Formula & Symmetry & Method & Longitudinal wave speed cL [km s⁻¹] \\
\hline
Au2Ga3MgPt4 & P4/mmm & ML-DFT-r2SCAN & 3.86 \\
Al3Ba2Mg2 & C2/m & ML-DFT-r2SCAN & 4.37 \\
Ga9ScY2 & P4/mmm & ML-DFT-r2SCAN & 4.49 \\
GaS6Y3 & Cmc2_1 & ML-DFT-r2SCAN & 5.50 \\
FeGeO6Ta & P4_2nm & ML-r²SCAN+U & 7.40 \\
SbSe4Zr5 & Immm & ML-r²SCAN+rVV10 & 4.85 \\
Ga2Pd8Sb & P4/mmm & ML-DFT-r2SCAN & 4.70 \\
Co3Cu6Mn3Sb2Ta & Cm & ML-DFT-r2SCAN & 4.76 \\
AuPt5Ti4 & P4/mmm & ML-DFT-r2SCAN & 4.66 \\
Cs2PdS4Se & P-1 & ML-r²SCAN+rVV10 & 2.73 \\
AlRhAu6 & P4/mmm & ML-DFT-r2SCAN & 3.42 \\
Au2MoPd2 & P-3m1 & ML-DFT-r2SCAN & 3.88 \\